Surrogate-model predictions

* 4H-SiC (P63mc), As in place of one Si atom paired with substitutional Cl on the Si sublattice: estimated HSE06 binding energy evaluated at mid-gap 0 eV
* monoclinic HfO2, 1NN complex of Al on the Hf sublattice with the Na-on-Hf substitution: ML-predicted HSE06 fixed-charge binding energy (q = -1) 1.35 eV
* θ-Al2O3 (C2/m), I on O's site next to Ta on Al's site: surrogate HSE06 defect-pair binding energy for I_O(+1) + Ta_Al(+1) → I_O–Ta_Al(+2) -0.16 eV
* monoclinic ZrO₂ (P2₁/c, no. 14), interstitial vanadium neighboring a molybdenum atom occupying a zirconium lattice site: estimated HSE06 Eb (> 0 is attractive) for Mo_{Zr} (q = -1) + vanadiumᵢ (q = -1) -> (Mo_{Zr}–vanadiumᵢ) (q = -2) 0.79 eV
* wurtzite GaN, As_Ga-Si_Ga pair: estimated HSE06 (remark: shallow levels aren't counted) ε(+3/+1) − E_V 1.91 eV